Surrogate-model predictions

When Be occupying one Ga site directly beside a single Sr atom replacing Ga in wurtzite GaN is calculated with ML-estimated HSE06, the binding energy (positive if they attract) (Fermi level at the conduction band's bottom) is -0.12 eV.